Machine-learning estimates, not calculations

Compound  Symmetry  System  Method  Result
diamond cubic Si  -  (P(Si)–K(i)) defect complex  ML-HSE06 hybrid DFT  complex binding energy (energy released on pairing) for EF = Ev + Eg/2 -0.44 eV
beta-Ga2O3  -  (Cl(O)–Nb(Ga)) defect complex  ML-predicted HSE06 hybrid DFT  complex binding energy (energy released on pairing) for EF = Ev + Eg/2 -1 eV
3C-SiC  F-43m  vacancy of C next to interstitial Li  ML-HSE06 hybrid DFT  complex binding energy (energy released on pairing) for (V(C)-Li(i))^•• from V(C)^• + Li(i)^• 0.44 eV
monoclinic HfO2  P21/c  C on O's site next to Mn on Hf's site  ML-HSE06 hybrid DFT  complex binding energy (energy released on pairing) for (C(O)-Mn(Hf))^••••• from C(O)^•••••• + Mn(Hf)′ 2.76 eV
wurtzite BeO  P63mc  N on O's site next to Ni on Be's site  ML-estimated HSE06 hybrid DFT  complex binding energy (energy released on pairing) for (N(O)-Ni(Be))^• from N(O)^× + Ni(Be)^• 1.45 eV
θ-Al2O3  C2/m, monoclinic  (Sc(Al)–Y(Al)) defect complex  surrogate HSE06 hybrid DFT  complex binding energy (energy released on pairing) for neutral defects 0.04 eV
cubic AlAs  -  (Be(Al)–Mo(Al)) defect complex  estimated HSE06 hybrid DFT  complex binding energy (energy released on pairing) for (Be(Al)-Mo(Al))′ from Be(Al)′ + Mo(Al)^× 0.12 eV
ZrSiO4  I41/amd  Li on Zr's site next to Mo on Si's site  ML-HSE06 hybrid DFT  complex binding energy (energy released on pairing) for EF = Ev + Eg/2 2.28 eV
fluorite CaF2  -  (C(Ca)–Sn(Ca)) defect complex  estimated HSE06 hybrid DFT  complex binding energy (energy released on pairing) for EF = Ev + Eg/2 0.77 eV
beta-Si3N4  -  (Nb(Si)–Sc(Si)) defect complex  estimated HSE06 hybrid DFT  complex binding energy (energy released on pairing) for (Nb(Si)-Sc(Si))′ from Nb(Si)^× + Sc(Si)′ 0.21 eV
C  Fd-3m  Mg on C's site next to interstitial Ni  ML-predicted HSE06 hybrid DFT  complex binding energy (energy released on pairing) for (Mg(C)-Ni(i))^• from Mg(C)^× + Ni(i)^• 3.64 eV
alpha-SnO  P4/nmm  Fe on Sn's site next to Na on Sn's site  estimated HSE06 hybrid DFT  complex binding energy (energy released on pairing) for (Fe(Sn)-Na(Sn))^• from Fe(Sn)^• + Na(Sn)′ + h⁺ 0.45 eV
cubic GaAs  -  (In(Ga)–Nb(Ga)) defect complex  ML-estimated HSE06 hybrid DFT  complex binding energy (energy released on pairing) for (In(Ga)-Nb(Ga))^•• from In(Ga)^× + Nb(Ga)^•• 0 eV
wurtzite AlN  P63mc, hexagonal  (Se(N)–Zn(Al)) defect complex  ML-predicted HSE06 hybrid DFT  complex binding energy (energy released on pairing) for EF = Ev + Eg/2 1.06 eV
CuAu-I ordered In0.5Ga0.5As  -  (Cu(In)–N(As)) defect complex, an ordered alloy  estimated HSE06 hybrid DFT  complex binding energy (energy released on pairing) for (Cu(In)-N(As))′′ from Cu(In)′′ + N(As)^× -0.01 eV
B1 MgO  -  (Sc(Mg)–Co(i)) defect complex  surrogate HSE06 hybrid DFT  complex binding energy (energy released on pairing) for (Sc(Mg)-Co(i))^•••• from Sc(Mg)^• + Co(i)^••• -1.51 eV
monoclinic ZrO2  P21/c, monoclinic  (F(O)–Zr(i)) defect complex  surrogate HSE06 hybrid DFT  complex binding energy (energy released on pairing) for (F(O)-Zr(i))^× from F(O)^• + Zr(i)′ 0.63 eV
antiferrodistortive TiSrO3  -  (Fe(Sr)–Zn(Ti)) defect complex  ML-HSE06 hybrid DFT  complex binding energy (energy released on pairing) for EF = Ev + Eg/2 0.04 eV
Si2N2O  Cmc21  As on Si's site next to N on O's site  ML-predicted HSE06 hybrid DFT  complex binding energy (energy released on pairing) for neutral defects 4.16 eV
ZnGaInO4  P2/m, monoclinic  (Sr(Ga)–Ti(Ga)) defect complex, an ordered alloy  ML-predicted HSE06 hybrid DFT  complex binding energy (energy released on pairing) for neutral defects 2.8 eV
quartz-type GeO2  -  (In(Ge)–P(O)) defect complex  estimated HSE06 hybrid DFT  complex binding energy (energy released on pairing) for EF = Ev + Eg/2 1.35 eV
wurtzite ZnO  -  (Na(Zn)–Cr(i)) defect complex  ML-predicted HSE06 hybrid DFT  complex binding energy (energy released on pairing) for (Na(Zn)-Cr(i))^•• from Na(Zn)′ + Cr(i)^••• 1.97 eV
cubic Y2O3  -  (In(Y)–Mg(Y)) defect complex  ML-HSE06 hybrid DFT  complex binding energy (energy released on pairing) for neutral defects 0.22 eV
hexagonal La2O3  -  (Na(La)–Re(La)) defect complex  estimated HSE06 hybrid DFT  complex binding energy (energy released on pairing) for n-type limit, EF = Ec -0.81 eV
diamond-cubic Ge  Fd-3m  I on Ge's site next to interstitial O  estimated HSE06 hybrid DFT  complex binding energy (energy released on pairing) for (I(Ge)-O(i))^••• from I(Ge)^••• + O(i)^× 0.15 eV
wurtzite GaN  P63mc, hexagonal  (Ca(Ga)–Sc(Ga)) defect complex  estimated HSE06 hybrid DFT  complex binding energy (energy released on pairing) for neutral defects 0.03 eV
bixbyite In2O3  Ia-3  C on In's site next to Ge on In's site  ML-predicted HSE06 hybrid DFT  complex binding energy (energy released on pairing) for (C(In)-Ge(In))^• from C(In)^• + Ge(In)^• + e⁻ 0.37 eV
zinc blende GaP  F-43m, cubic  (Se(P)–Zr(Ga)) defect complex  ML-HSE06 hybrid DFT  complex binding energy (energy released on pairing) for EF = Ev + Eg/2 -0.34 eV
HfSiO4  I41/amd, tetragonal  (C(i)–N(i)) defect complex  ML-predicted HSE06 hybrid DFT  complex binding energy (energy released on pairing) for (C(i)-N(i))^••••••• from C(i)^•••• + N(i)^••• -2.73 eV
α-quartz SiO2  -  (Cr(i)–H(i)) defect complex  ML-estimated HSE06 hybrid DFT  complex binding energy (energy released on pairing) for neutral defects 2.68 eV
ordered Hf0.5Zr0.5O2  Pc, monoclinic  (Cu(i)–K(i)) defect complex, an ordered alloy  ML-predicted HSE06 hybrid DFT  complex binding energy (energy released on pairing) for (Cu(i)-K(i))′ from Cu(i)′ + K(i)^× 0.46 eV
rutile TiO2  P42/mnm, tetragonal  (B(Ti)–Mo(Ti)) defect complex  estimated HSE06 hybrid DFT  complex binding energy (energy released on pairing) for EF = Ev + Eg/2 0.38 eV